1. LaIr2GaGe (space group P4/nmm): ML-r²SCAN compression modulus 157 GPa
2. cubic Zr-Ti-Ta-Nb compound ZrTiTaNb (space group F-43m, No. 216): ML-r²SCAN compression modulus 133 GPa